Q: What does ML-DFT (r2SCAN) give for Zr2IrTl5 (R3)?
A: The ε2^inter(2 eV) is 25.2.

Q: What does ML-r2SCAN+rVV10 give for P42/mnm NiF2 (110) on a P3221 SiO2 (01-11) substrate?
A: The interfacial dipole is -0.78 eV.

Q: What does ML-DFT (r2SCAN) give for CaNiAs (P4/mmm)?
A: The real part of the dielectric function at 633 nm is 0.5.

Q: What does ML-r2SCAN+D4 give for Ag2SnAsSe4 (R-3m)?
A: The net magnetic moment μ is 0.000 Bohr magnetons per atom.